| formula | symmetry | functional | electron polaron mass [m_0] |
|---|---|---|---|
| trigonal Sn₅Cd₄Ca₆O₅F₃₀ | #143 | ML-r2SCAN meta-GGA | 1.42 |
| tetragonal Ag₅PO₄Se | #129 | ML-r2SCAN meta-GGA | 0.344 |
| Sr8Sc4Al3GaS20 | Pm | ML-r2SCAN meta-GGA | 1.72 |
| tetragonal AlInAg₂O₄ | #82 | ML-r2SCAN+rVV10 and r2SCAN | 0.360 |